Estimated by a model fitted to DFT

Calculations on one Fe atom in place of a host Hf atom and Sr substituting for Hf side by side in polar orthorhombic HfO2 with ML-HSE06 yield a binding energy for Fe_Hf(0) + Sr_Hf(-1) → Fe_Hf–Sr_Hf(-1) of 0.85 eV. With ML-predicted HSE06, we obtain for substitutional Te on the O sublattice diffusing with a O vacancy carrying total charge 0 in SiO2 (α-quartz) a rate-limiting migration barrier of 5.17 eV. Calculations on an interstitial Fe atom immediately neighbouring the V_Si defect in 3C-SiC with ML-HSE06 (remark: shallow levels aren't counted) yield a transition level above valence band (+2/+1) of 0.66 eV. With surrogate HSE06, we obtain for Be on the Mg site next to Zr at a Mg site in rock-salt MgO a stabilization energy of the pair in Be_Mg(-1) + Zr_Mg(0) → Be_Mg–Zr_Mg(-1) of 0.82 eV. With ML-estimated HSE06, we obtain for the 1NN complex of Se occupying one As site with one Si atom in place of a host Ga atom in ZB GaAs (remark: shallow levels aren't counted) a thermodynamic charge transition level (+2/0) from the valence band of 1.11 eV. Calculations on one O atom in an interstitial position adjacent to an extra O atom between lattice sites in silicon with ML-estimated HSE06 yield a binding energy (positive if they attract) (between neutral defects) of 0.64 eV. Calculations on interstitial Ge, q = +2 in θ-Al2O3 with ML-estimated r2SCAN yield a diffusion barrier of 0.83 eV. With estimated HSE06, we obtain for tellurium in place of one carbon atom beside nitrogen at a carbon site in diamond (remark: shallow levels aren't counted) a ε(+3/+2) referenced to the valence band edge of 0.42 eV.